Mg3TiO5 (space group P3, trigonal)
functional: ML-r²SCAN shifted to the HSE06 gap
refractive index for 589 nm light polarised parallel to the c-axis: 1.90

FrSc(SO4)2 (space group P-3, trigonal)
functional: ML-r²SCAN shifted to the HSE06 gap
refractive index for 589 nm light polarised parallel to the c-axis: 1.62

Cu5Ni5Bi5S9O6 (space group P212121, orthorhombic)
functional: ML-r²SCAN shifted to the HSE06 gap
refractive index for 589 nm light polarised parallel to the c-axis: 3.72

Cs3AgF2 (space group Immm, orthorhombic)
functional: ML-r²SCAN+rVV10 shifted to the HSE06 gap
refractive index for 589 nm light polarised parallel to the c-axis: 2.01